- Au6RhP [R-3]: ML-r2SCAN meta-GGA absorptive part of the interband relative permittivity at 5 eV 6.68
- CaNiGa2 [Cmcm]: ML-r2SCAN meta-GGA absorptive part of the interband relative permittivity at 5 eV 6.05